Machine-learning estimates, not calculations

Q: What does ML-estimated r2SCAN+rVV10 give for P4/nmm SnO(001) grown on Pnnm InS(100)?
A: The work per unit area to separate the interface into two free surfaces is 0.3 J m⁻².

Q: What does ML-estimated r2SCAN+rVV10 give for P-6m2 ZrTe(11-20) grown on P6/mmm YCo5(10-10)?
A: The work per unit area to separate the interface into two free surfaces is 3 J m⁻².

Q: What does ML-estimated r2SCAN+rVV10 give for R-3m PdCoO2(01-12) on Pnma Ca2Ge(001) (remark: this method failed a lab check: work of separation)?
A: The work per unit area to separate the interface into two free surfaces is 1.9 J m⁻².

Q: What does ML-estimated r2SCAN+rVV10 give for Fm-3m Rb2Se(110) grown on F-43m ThNiSn(110)?
A: The work per unit area to separate the interface into two free surfaces is 0.9 J m⁻².